Rough figures, taken from calculations and perturbed at random

approximate HSE06 gives N on the O site beside a F_O substitution in monoclinic HfO2 (remark: F_O–N_O(+6) may not be converged) a +6/+5 thermodynamic level (from VBM) of 0.26 eV.